Values estimated by a neural network for possibly hypothetical materials (not simulated directly):

According to ML-r2SCAN meta-GGA, NaSr3Hf3VO12 in I-4 (at 300 K) has a phonon thermal conductivity of the isotopically pure crystal of 1.90 W/(m·K). At the ML-r2SCAN meta-GGA level, Sr2CeO4 in Pbam (at 300 K) shows a phonon thermal conductivity of the isotopically pure crystal of 6.6 W/(m·K). According to ML-r2SCAN meta-GGA, CaSn(LaO3)2 in R-3 (temperature: 300) has a r2SCAN-BTE orientationally averaged lattice thermal conductivity at 300 K in the isotopically pure limit of 1.71 W/(m·K). According to ML-r2SCAN meta-GGA, Ca2ZnZrS5 in Cmc21 (at 300 K) has a phonon thermal conductivity of the isotopically pure crystal of 1.53 W/(m·K). At the ML-r2SCAN+U level, Be14NiCaO16 in Ama2 (at 300 K) shows a phonon thermal conductivity of the isotopically pure crystal of 21.4 W/(m·K). According to ML-r2SCAN+rVV10, CoHfS3 in Pnma has a r2SCAN-BTE orientationally averaged lattice thermal conductivity at 300 K in the isotopically pure limit of 5.2 W/(m·K). At the ML-r2SCAN meta-GGA level, MgZn2S3 in Cc shows a r2SCAN-BTE orientationally averaged lattice thermal conductivity at 300 K in the isotopically pure limit of 15.5 W/(m·K). According to ML-r2SCAN+U, SrTiAsPO8 in P2/m (at 300 K) has a phonon thermal conductivity of the isotopically pure crystal of 2.37 W/(m·K). According to ML-r2SCAN meta-GGA, NaAt in Fm-3m (at 300 K) has a phonon thermal conductivity of the isotopically pure crystal of 1.46 W/(m·K). According to ML-r2SCAN meta-GGA, Li2ZnGeS4 in Pmn21 has a r2SCAN-BTE orientationally averaged lattice thermal conductivity at 300 K in the isotopically pure limit of 9.5 W/(m·K). According to ML-r2SCAN meta-GGA, Nd3InS6 in Pnnm has a r2SCAN-BTE orientationally averaged lattice thermal conductivity at 300 K in the isotopically pure limit of 1.66 W/(m·K). According to ML-r2SCAN+rVV10, AlTl6In3Ga2Te12 in C2/m (at 300 K) has a phonon thermal conductivity of the isotopically pure crystal of 0.286 W/(m·K).